# Values estimated by a neural network for known or invented materials

With ML-r²SCAN+rVV10 with HSE06 band edges, we obtain for Hᵢ in ordered Hg₀.₂₅Cd₀.₇₅Te (space group #121) (at the allowed chemical potentials that minimize its formation energy) (remark: further charges may be stable) a formation energy with Fermi level in mid gap of 1.6 eV.
With ML-r²SCAN+rVV10 with HSE06 band edges, we obtain for Te_{Cd} in Cd₃TeSe₂ (space group #9) (at the allowed chemical potentials that minimize its formation energy) (remark: further charges may be stable) a formation energy with Fermi level in mid gap of 1.7 eV.
Calculations on F_{Se} in Sb₄(P₂Se₆)₃ (space group #14) (at the allowed chemical potentials that minimize its formation energy) with ML-r²SCAN+rVV10 with HSE06 band edges (remark: further charges may be stable) yield a formation energy with Fermi level in mid gap of 0.8 eV.
Calculations on La_{Ba} in Ba₂Si₃O₈ (dibarium trisilicate) (space group #14) (at the allowed chemical potentials that minimize its formation energy) with ML-r²SCAN with HSE06 band edges (remark: further charges may be stable) yield a formation energy with Fermi level in mid gap of -0.7 eV.
With ML-r²SCAN with HSE06 band edges, we obtain for V_{N} in Sr₂HgAlN₃ (space group #2) (at the allowed chemical potentials that minimize its formation energy) (remark: further charges may be stable) a formation energy with Fermi level in mid gap of 1.0 eV.
Calculations on Alᵢ in Mg₂ZnO₃ (space group #164) with an ML model of the study of a defect (r²SCAN, against HSE06's band edges, with one trapped carrier's self-interaction removed) (remark: further charges may be stable) yield a defect's formation energy in mid-gap, under the growth that favours it of 4.0 eV.
With ML-r²SCAN with HSE06 band edges, we obtain for Ti_{Nb} in Li₃NbO₄ (lithium orthoniobate) (space group #15) (at the allowed chemical potentials that minimize its formation energy) (remark: further charges may be stable) a formation energy with Fermi level in mid gap of -0.5 eV.
Calculations on Asᵢ in CuHgBeAlTe₄ (space group #7) with an ML model of the study of a defect (r²SCAN, against HSE06's band edges) (remark: further charges may be stable) yield a defect's formation energy in mid-gap, under the growth that favours it of 2.4 eV.
Calculations on O_{P} in CdSiAsP (space group #9) (at the allowed chemical potentials that minimize its formation energy) with ML-r²SCAN with HSE06 band edges (remark: further charges may be stable) yield a formation energy with Fermi level in mid gap of 2.2 eV.
Calculations on Zr_{Sm} in SmBi₂O₄Br (space group #123) with an ML model of the study of a defect (r²SCAN, against HSE06's band edges, with one trapped carrier's self-interaction removed) (remark: further charges may be stable) yield a defect's formation energy in mid-gap, under the growth that favours it of -0.5 eV.
Calculations on Brᵢ in CuHg₂AlSe₄ (space group #82) with an ML model of the study of a defect (r²SCAN, against HSE06's band edges) (remark: further charges may be stable) yield a defect's formation energy in mid-gap, under the growth that favours it of 2.3 eV.
Calculations on C_{P} in CdSbP (space group #5) (at the allowed chemical potentials that minimize its formation energy) with ML-r²SCAN+rVV10 with HSE06 band edges (remark: further charges may be stable) yield a formation energy with Fermi level in mid gap of 2.8 eV.
With ML-r²SCAN with HSE06 band edges, we obtain for Zr_{Y} in YCuTeS (space group #14) (at the allowed chemical potentials that minimize its formation energy) (remark: further charges may be stable) a formation energy with Fermi level in mid gap of 0.9 eV.
Calculations on interstitial Se in Th2TeSe3 (space group Pmn21) (in the growth that favours it most) with ML-r²SCAN+rVV10 with HSE06 band edges (remark: further charges may be stable) yield a formation energy with Fermi level in mid gap of 2.2 eV.
Calculations on Hᵢ in Cu₂HgSiTe₃S (space group #8) with an ML model of the study of a defect (r²SCAN+rVV10, against HSE06's band edges) (remark: further charges may be stable) yield a defect's formation energy in mid-gap, under the growth that favours it of 1.6 eV.
With ML-r²SCAN with HSE06 band edges, we obtain for Sn_{Bi} in Bi₂SiO₅ (bismuth metasilicate) (space group #36) (at the allowed chemical potentials that minimize its formation energy) (remark: further charges may be stable) a formation energy with Fermi level in mid gap of 1.7 eV.
Calculations on Li on Zn's site in Zn3Fe2Al4Te12 (space group I-42m) with an ML model of the study of a defect (r²SCAN, against HSE06's band edges) (remark: further charges may be stable) yield a defect's formation energy in mid-gap, under the growth that favours it of 0.2 eV.
Calculations on Ni_{Ga} in AgMg₂GaTe₄ (space group #121) (at the allowed chemical potentials that minimize its formation energy) with ML-r²SCAN+rVV10 with HSE06 band edges (remark: further charges may be stable) yield a formation energy with Fermi level in mid gap of 1.0 eV.
Calculations on Er on Dy's site in DyErAg2Se4 (space group Cmm2) (in the growth that favours it most) with ML-r²SCAN with HSE06 band edges (remark: further charges may be stable) yield a formation energy with Fermi level in mid gap of 0.0 eV.
Calculations on interstitial H in MoSeS (space group P-3m1) (in the growth that favours it most) with ML-r²SCAN+rVV10 with HSE06 band edges (remark: further charges may be stable) yield a formation energy with Fermi level in mid gap of 1.8 eV.
With ML-r²SCAN with HSE06 band edges, we obtain for Li on Bi's site in KLi6BiO6 (space group R-3m) (in the growth that favours it most) (remark: further charges may be stable) a formation energy with Fermi level in mid gap of 4.3 eV.
Calculations on N_{O} in InO (indium monoxide) (space group #139) (at the allowed chemical potentials that minimize its formation energy) with ML-r²SCAN with HSE06 band edges (remark: further charges may be stable) yield a formation energy with Fermi level in mid gap of 2.5 eV.
Calculations on Sr_{Ag} in AgBi₂Se₃Cl (space group #11) (at the allowed chemical potentials that minimize its formation energy) with ML-r²SCAN+rVV10 with HSE06 band edges (remark: further charges may be stable) yield a formation energy with Fermi level in mid gap of 1.2 eV.
With ML-r²SCAN+rVV10 with HSE06 band edges, we obtain for V_{Te} in SrGa₂Te₄ (space group #66) (at the allowed chemical potentials that minimize its formation energy) (remark: further charges may be stable) a formation energy with Fermi level in mid gap of 1.8 eV.